Approximate values: calculated results with some random noise added.

In the approximate r²SCAN+rVV10 with HSE06 band edges description of monolayer WTeS stacked on monolayer HgI2 (remark: this method failed a lab check: barrier for holes), the valence band offset Ev(bottom layer) − Ev(top layer) is about -0.8 eV.
Approximate r²SCAN+rVV10 with HSE06 band edges predicts the valence band offset Ev(bottom layer) − Ev(top layer) for PtSTe on Mo0.75W0.25Se2 (remark: this method failed a lab check: barrier for holes) to be -0.3 eV.
Applied to monolayer In2Se3-tet stacked on monolayer PtSTe (remark: this method failed a lab check: barrier for holes), approximate r²SCAN+rVV10 with HSE06 band edges gives the valence band offset Ev(bottom layer) − Ev(top layer) as about 1.0 eV.
The valence band offset Ev(bottom layer) − Ev(top layer) obtained with approximate r²SCAN+rVV10 with HSE06 band edges for monolayer YOBr stacked on monolayer BN (remark: this method failed a lab check: barrier for holes) is about 1.3 eV.
When monolayer BiOBr stacked on monolayer Bi2Te3 (remark: this method failed a lab check: barrier for holes) is treated with approximate r²SCAN+rVV10 with HSE06 band edges, the valence band offset Ev(bottom layer) − Ev(top layer) is 2.85 eV.
Checked the approximate r²SCAN+rVV10 with HSE06 band edges valence band offset Ev(bottom layer) − Ev(top layer) for monolayer MgAl2S4 stacked on monolayer Sb2Te3 (remark: this method failed a lab check: barrier for holes) and got about -0.2 eV.
When monolayer MoTeS stacked on monolayer MoS2 (remark: this method failed a lab check: barrier for holes) is treated with approximate r²SCAN+rVV10 with HSE06 band edges, the valence band offset Ev(bottom layer) − Ev(top layer) is about -0.08 eV.
The value we adopt for the approximate r²SCAN+rVV10 with HSE06 band edges valence band offset Ev(bottom layer) − Ev(top layer) of monolayer BiITe stacked on monolayer In2Se3-tet (remark: this method failed a lab check: barrier for holes) is 0.19 eV.
The approximate r²SCAN+rVV10 with HSE06 band edges prediction for the valence band offset Ev(bottom layer) − Ev(top layer) of monolayer Mo0.25W0.75Te2 stacked on monolayer HfSe2 (remark: unreliable, as it has next to no gap; this method failed a lab check: barrier for holes) is -1.21 eV.
Entry for monolayer MoS2 stacked on monolayer BiI3 (remark: this method failed a lab check: barrier for holes): approximate r²SCAN+rVV10 with HSE06 band edges valence band offset Ev(bottom layer) − Ev(top layer) = -0.7 eV.
Based on approximate r²SCAN+rVV10 with HSE06 band edges, the valence band offset Ev(bottom layer) − Ev(top layer) for monolayer CF stacked on monolayer SnS (remark: this method failed a lab check: barrier for holes) is estimated at about 3.69 eV.
Here the valence band offset Ev(bottom layer) − Ev(top layer) for monolayer ZrS2 stacked on monolayer PtSeTe (remark: unreliable, as it has next to no gap; this method failed a lab check: barrier for holes) is given by approximate r²SCAN+rVV10 with HSE06 band edges as about 1.87 eV.
In the case of monolayer BiOCl stacked on monolayer TiNBr (remark: this method failed a lab check: barrier for holes), the valence band offset Ev(bottom layer) − Ev(top layer) from approximate r²SCAN+rVV10 with HSE06 band edges is 1.3 eV.
Approximate r²SCAN+rVV10 with HSE06 band edges predicts the valence band offset Ev(bottom layer) − Ev(top layer) for monolayer PtTeS stacked on monolayer WSTe (remark: unreliable, as it has next to no gap; this method failed a lab check: barrier for holes) to be about 0.72 eV.
System: monolayer AlOCl stacked on monolayer YOBr (remark: this method failed a lab check: barrier for holes); functional: approximate r²SCAN+rVV10 with HSE06 band edges; valence band offset Ev(bottom layer) − Ev(top layer): about 0.71 eV.
Note on monolayer PdSe2 stacked on monolayer PtS2 (remark: this method failed a lab check: barrier for holes): valence band offset Ev(bottom layer) − Ev(top layer) with approximate r²SCAN+rVV10 with HSE06 band edges is about -1.4 eV.
